Estimates for ideal, clean interfaces

Fm-3m Ir$_{2}$P(110) deposited on Pm-3m NbRh$_{3}$(110)
functional: ML-predicted r²SCAN+rVV10
ideal work of separation (W$_{sep}$): 4.97 J/m^2

P4/mmm NbRu(101) deposited on Fm-3m CaO(100)
functional: ML-predicted r²SCAN+rVV10
remark: this method failed a lab check: work of separation
ideal work of separation (W$_{sep}$): 1.29 J/m^2